Within ML-r2SCAN, FYCu4 [Imm2] is found to have an imaginary dielectric function ε2 (interband only) at 0.5 eV of 74. Mn2CoIr [I4/mmm, tetragonal] was studied in ML-r2SCAN, where its real part of the relative permittivity at 633 nm equals 10.3. Within ML-r2SCAN+rVV10 with HSE06 band edges, Pm-3m ZrRh3(110) on a P-3m1 Sm2O2Se(01-11) substrate (remark: this method failed a lab check; 4f levels left out) is found to have a barrier height ΦBp of 1.72 eV. Within ML-r2SCAN+U+rVV10, LiTlFe2Br7 [P1, triclinic] is found to have a VB1–VB2 splitting in the spin channel of the VBM of 0.180 eV. Within ML-HSE06 with spin–orbit coupling, the SiGe (Ge fraction 0.21875)/Ge interface grown on Si0.375Ge0.625(001) is found to have a predicted band gap of Si0.78125Ge0.21875 of 0.77 eV. La8P3Se4F [R-3m, rhombohedral] was studied in ML-r2SCAN+rVV10, where its imaginary dielectric function ε2 (interband only) at 5 eV equals 6.79. Ba4Mg3Si [R3, rhombohedral] was studied in ML-r2SCAN, where its unscreened free-electron (Drude) plasma energy equals 1.36 eV. Within ML-r2SCAN, Sc4BSb2 [I4/mmm, tetragonal] is found to have a Poisson's ratio of 0.245. Within ML-r2SCAN, Mg2Ir2Ga2P [C2/m, monoclinic] is found to have a width of the photon-energy range with hyperbolic dispersion of 0.000 eV. SrCuZn2Ga [Imm2, orthorhombic] was studied in ML-r2SCAN, where its R(650 nm) equals 70.8 %. BaCu8Sb4 [I4/m, tetragonal] was studied in ML-r2SCAN, where its largest phonon frequency in the Brillouin zone equals 208 cm⁻¹. Zr6Sb16Au3 [C2/m, monoclinic] was studied in ML-r2SCAN, where its transverse acoustic velocity equals 2.30 km/s.